crystal, symmetry, functional, remark, result
MnS, #92, "ML-r2SCAN, quasi-harmonic to first order", -, mean linear thermal expansion coefficient at room temperature from r2SCAN 4.3 ppm/°C
amorphous Lu78N18Na4 oxide, -, ML-r2SCAN+rVV10, a learned potential made the glass, mass per unit volume 8.43 g cm⁻³